Q: What does ML-DFT (r2SCAN) give for the (11-22) trigonal Cu4MoO7Si surface [P312, no. 149] (from the bulk band edges)?
A: The VBM depth below vacuum is 5.39 eV.

Task: estimate the ML-hybrid DFT (HSE06) result for the (001) tetragonal Cu2O8SmSr2Ta surface [P4/mmm, no. 123] (from the bulk band edges) (remark: 4f levels left out).
Answer: VBM depth below vacuum 5.27 eV

Q: What does ML-hybrid DFT (HSE06) give for the (001) orthorhombic MgO6Sn2Zn surface [Pnma, no. 62] (from the bulk band edges)?
A: The VBM depth below vacuum is 8.02 eV.

Task: estimate the ML-hybrid DFT (HSE06) result for the (110) surface of Y2Se3 [C2/c] (from the bulk band edges).
Answer: VBM depth below vacuum 6.10 eV

Q: What does ML-r2SCAN+rVV10 give for the (0001) rhombohedral AlCr2S6Sc surface [R3, no. 146] (from the bulk band edges)?
A: The VBM depth below vacuum is 6.82 eV.

Task: estimate the ML-hybrid DFT (HSE06) result for the (110) surface of NbON [P21/c] (from the bulk band edges).
Answer: VBM depth below vacuum 7.02 eV

Task: estimate the ML-DFT (r2SCAN) result for the (10-12) trigonal O3Sr2Zn surface [P-3m1, no. 164] (from the bulk band edges).
Answer: VBM depth below vacuum 4.01 eV

Task: estimate the ML-hybrid DFT (HSE06) result for the (010) surface of LiAlF4 [Cmcm] (from the bulk band edges).
Answer: VBM depth below vacuum 10.43 eV